Sc₂Au₃Al₅ in Cmc2₁, #36 / ML-DFT (r2SCAN) / spectral width of the hyperbolic regime: 0.003 eV
amorphous Sr87Bi9Ni4 oxide / ML-r2SCAN with HSE06's shift (remark: a learned potential made the glass; this method failed a lab check) / index of refraction at 633 nm: 1.962